Estimates for ideal, clean interfaces

{"formula": "hexagonal NiSb(10-11) on orthorhombic ScGe2(010)", "xc": "ML-estimated r2SCAN+rVV10", "work of separation [J/m²]": 2.7}
{"formula": "D0a Cu3Al(001) on orthorhombic Sr2Sn(001)", "xc": "ML-estimated r2SCAN+rVV10", "remark": "this method failed a lab check: work of separation", "work of separation [J/m²]": 1.63}
{"formula": "In(101) on Ta2B(101) (CuAl2 structure)", "xc": "ML-estimated r2SCAN+rVV10", "remark": "this method has passed no lab check, and failed one on pairs that react", "work of separation [J/m²]": 2.77}
{"formula": "CoAl(110)/ZrO2-terminated cubic perovskite-type BaZrO3(001) interface", "xc": "ML-estimated r2SCAN+rVV10", "remark": "this method failed a lab check: a work of adhesion's change between two substrates", "work of separation [J/m²]": 1.25}
{"formula": "Mo(110)/B-terminated aluminium diboride-type ScB2(11−21) interface", "xc": "ML-estimated r2SCAN+rVV10", "remark": "this method has passed no lab check, and failed one on pairs that react", "work of separation [J/m²]": 4.9}
{"formula": "CrSi2-type TaGe2(10-10) on monoclinic La2SiO5(100)", "xc": "ML-estimated r2SCAN+rVV10", "remark": "this method failed a lab check: work of separation", "work of separation [J/m²]": 1.4}
{"formula": "P63/mmc CuS(0001) on P63/mcm Hf5Si3(0001)", "xc": "ML-estimated r2SCAN+rVV10", "work of separation [J/m²]": 4.19}
{"formula": "tetragonal MoSi2(001) on rhombohedral NaHF2(11-20)", "xc": "ML-estimated r2SCAN+rVV10", "remark": "this method failed a lab check: work of separation", "work of separation [J/m²]": 0.68}
{"formula": "3C-Ag(110) on orthorhombic Nb2C(011)", "xc": "ML-estimated r2SCAN+rVV10", "work of separation [J/m²]": 2.38}
{"formula": "P63/mmc Sr(10-11) on Pm-3m LaMg(110)", "xc": "ML-estimated r2SCAN+rVV10", "work of separation [J/m²]": 1.04}
{"formula": "P63/mcm Ta5N6(0001) on P-3c1 Mg4Ta2O9(0001)", "xc": "ML-estimated r2SCAN+rVV10", "remark": "this method failed a lab check: work of separation", "work of separation [J/m²]": 3.83}
{"formula": "monoclinic Y2MoO6(100) on tetragonal Cu2ZnGeSe4(001)", "xc": "ML-estimated r2SCAN+rVV10", "work of separation [J/m²]": 0.58}
{"formula": "hexagonal ZnO(10-10) on cubic Ar(100)", "xc": "ML-estimated r2SCAN+rVV10", "work of separation [J/m²]": 0.17}
{"formula": "P4/nmm ZrS(001) on P4/mmm BaNb4O6(100)", "xc": "ML-estimated r2SCAN+rVV10", "work of separation [J/m²]": 1.68}
{"formula": "cubic Pd3Sn(100) on TiSi2(010) (Cmcm)", "xc": "ML-estimated r2SCAN+rVV10", "work of separation [J/m²]": 4.17}
{"formula": "AlB2-type ThNi2(10-10) on tetragonal SnO2(100)", "xc": "ML-estimated r2SCAN+rVV10", "remark": "this method failed a lab check: work of separation", "work of separation [J/m²]": 3.42}
{"formula": "hexagonal LaZn5(0001) on trigonal CaMg2Sb2(0001)", "xc": "ML-estimated r2SCAN+rVV10", "remark": "this method failed a lab check: work of separation", "work of separation [J/m²]": 1.33}
{"formula": "cubic Ir(110) on cubic SrSe(100)", "xc": "ML-estimated r2SCAN+rVV10", "remark": "this method failed a lab check: work of separation", "work of separation [J/m²]": 1.6}
{"formula": "tetragonal TiSb2(110) on orthorhombic Sr2In2O5(100)", "xc": "ML-estimated r2SCAN+rVV10", "remark": "this method failed a lab check: work of separation", "work of separation [J/m²]": 2.38}
{"formula": "rock-salt NbN(100) on cubic C(111)", "xc": "ML-estimated r2SCAN+rVV10", "remark": "this method failed a lab check: work of separation", "work of separation [J/m²]": 4.96}
{"formula": "cubic YMg(110) on cubic AlP(110)", "xc": "ML-estimated r2SCAN+rVV10", "remark": "this method failed a lab check: work of separation", "work of separation [J/m²]": 2.25}
{"formula": "I4/mmm Pt2Si(100) on P-6m2 NbN(10-11)", "xc": "ML-estimated r2SCAN+rVV10", "work of separation [J/m²]": 3.52}
{"formula": "cubic Laves phase LuIr2(100) on tetragonal Y2BiO2(101)", "xc": "ML-estimated r2SCAN+rVV10", "work of separation [J/m²]": 2.21}
{"formula": "trigonal V6C5(0001) on cubic TiW(111) [bcc (111)]", "xc": "ML-estimated r2SCAN+rVV10", "work of separation [J/m²]": 5.07}
{"formula": "tetragonal BaCu2O2(001) on cubic LiCl(100)", "xc": "ML-estimated r2SCAN+rVV10", "work of separation [J/m²]": 0.6}
{"formula": "cubic La(110) on tetragonal PrOCl(001)", "xc": "ML-estimated r2SCAN+rVV10", "remark": "this method failed a lab check: work of separation", "work of separation [J/m²]": 0.59}
{"formula": "Sr(001)/rhenium diboride-type ReB2(10−10) interface", "xc": "ML-estimated r2SCAN+rVV10", "remark": "this method has passed no lab check, and failed one on pairs that react", "work of separation [J/m²]": 2.35}
{"formula": "cubic TaC(100) on CsCl-type TiTc(111)", "xc": "ML-estimated r2SCAN+rVV10", "work of separation [J/m²]": 3.6}
{"formula": "α-Ti3SiC2(0001) on tetragonal CoSn2(100)", "xc": "ML-estimated r2SCAN+rVV10", "work of separation [J/m²]": 3.08}
{"formula": "Pmn21 WTe2(001) on I4/mmm Ba2SnO4(001)", "xc": "ML-estimated r2SCAN+rVV10", "remark": "this method failed a lab check: work of separation", "work of separation [J/m²]": 0.37}
{"formula": "R-3m KLaO2(0001) on P63/mmc MoTe2(0001)", "xc": "ML-estimated r2SCAN+rVV10", "work of separation [J/m²]": 0.25}
{"formula": "CuAu(101)/TaN-terminated TaN(0001) (ε-TaN type) interface", "xc": "ML-estimated r2SCAN+rVV10", "remark": "this method has passed no lab check, and failed one on pairs that react", "work of separation [J/m²]": 1.94}